Estimates for ideal, clean interfaces

Compound, Theory, Remark, Work of separation [J/m²]
fcc silver(111)/cubic magnesium sulfide (100) interface, ML-estimated r2SCAN+rVV10, this method failed a lab check: work of separation, 0.7